Every entry in this file is a machine-learned estimate of what the listed functional would return, not a calculated or measured result. Some random noise has been added.

In the case of an interface holding Al at a coverage of 0.75 ML between Rh(001) and IrO2(100) (rutile structure) (remark: not checked against measurements), the work of separation after relaxation from ML-r2SCAN is 3.19 J/m2.
Our ML-r2SCAN+rVV10 estimate of the relaxed work of separation (impurity left on the energetically preferred surface) for Nb(110) in contact with Ta-ended TaN(0001) (tungsten carbide structure) across an interface containing 1 ML of Mn (remark: this method has passed no lab check, and failed one on pairs that react) is about 4.9 J/m².
Here the work of separation for Cu(111) on corundum-type Al2O3(0001) with N at 1/4 monolayer coverage where the two meet (remark: this method failed a lab check: a work of adhesion's change between two substrates) is given by ML-r2SCAN+rVV10 as 0.98 J/m².
The table lists the ML-r2SCAN relaxed separation work for the Al(001)/C49-type HfSi2(111) interface after the addition of an amount of C equivalent to 0.30 ML (remark: not checked against measurements) as 1.4 J/m².
ML-r2SCAN+rVV10 | Mo-ended CuAl2-type Mo2B(001) covered first with 4.9e14 atoms/cm² of O and then with TiN(001) (remark: this method has passed no lab check, and failed one on pairs that react) | relaxed work of separation (impurity left on the energetically preferred surface) | about 1.60 J/m2
Turning to fluorite-type CoSi2(110) coated with Sb(0001), with C at a coverage of 0.71 ML at the boundary (remark: not checked against measurements), the ML-r2SCAN interfacial work of separation amounts to 0.5 J/m2.
Q: What is the ML-r2SCAN+rVV10 relaxed separation work (lower of the values for leaving the impurity on the film or on the substrate) for Ag(001) in contact with paratellurite-type TeO2(101) across an interface containing an amount of C equivalent to 0.20 ML (remark: this method failed a lab check: a work of adhesion's change between two substrates)? A: 0.3 J/m2.
Modelling the RuAl(110)/HfO2(210) (polar orthorhombic hafnia structure) interface with 10.5 atoms of O per square nanometre (remark: not checked against measurements) with ML-r2SCAN, one finds that the relaxed separation work is 1.6 J/m2.
